A machine-learned model estimated all of the following values to approximate the stated functional; they are not calculations or measurements. Some random noise has been added.

In the ML-DFT-HSE06 description of La on Si's site next to interstitial Pt in diamond cubic Si (Fd-3m), the binding energy of the complex (energy released on pairing) for neutral defects is 2.39 eV.
For the interface between Ag(001) and WO₂(111) (tugarinovite structure) containing 1.2e15 atoms/cm² of Cr (remark: this method has passed no lab check, and failed one on pairs that react), the work of separation after relaxation at the ML-r2SCAN+rVV10 level of theory is 2.3 J/m².
For the binding energy (positive if they attract) (between neutral defects) of Se on Si's site next to interstitial Pt in diamond cubic Si (Fd-3m), ML-DFT-HSE06 yields 1.3 eV.
Property: pairing energy (neutral pair from neutral constituents, > 0 is attractive); system: the complex formed by the Ti interstitial and a Sb substitutional on Se (Ti_{i}–Sb_{Se}) in 2H-tungsten diselenide; ML-DFT-HSE06 value: about 2.0 eV.
With ML-DFT-HSE06, the binding energy (energy released on pairing) for neutral pair from neutral constituents for Si-site C adjacent to Ge-site Be in zincblende Si<sub>0.5</sub>Ge<sub>0.5</sub> (F-43m, ordered alloy structure) is 0.5 eV.
Result for H$_{\mathrm{i}}$-Mg$_{\mathrm{Si}}$ in diamond cubic silicon (Fd$\bar{3}$m), ML-DFT-HSE06 level, pairing energy (positive means attraction) for neutral pair from neutral constituents: 2.3 eV.
For Ti₂N(110) (anti-rutile structure) covered first with an amount of H equivalent to 1/2 ML and then with NiAl(110) (remark: not checked against measurements), we find the ML-DFT-r2SCAN relaxed adhesion energy (work per area to split the interface, minimized over which surface keeps the impurity) to be about 1.2 J/m².
With exchange and correlation described by ML-DFT-r2SCAN, the film-substrate work of separation (including relaxation, with the impurity remaining on the surface where it is more stable) for In(101) on LiF(001) (rock salt structure) with 1.1e15 F atoms per square centimetre trapped beneath the film (remark: not checked against measurements) is 0.2 J/m².
We consider the interface between Mo(110) and La₂SiO₅(100) (X1 oxyorthosilicate structure) containing 0.60 ML of S (remark: this method failed a lab check: a work of adhesion's change between two substrates), for which the ML-r2SCAN+rVV10 work of separation (relaxed, with the impurity staying on whichever surface gives the lower energy) is 0.7 J/m².
For W(110) bonded to TaN(110) (rock salt structure) with Ti impurities at 4.9e14 cm⁻² in between (remark: not checked against measurements), the work of separation (relaxed, with the impurity staying on whichever surface gives the lower energy) at the ML-DFT-r2SCAN level of theory is 3.9 J/m².
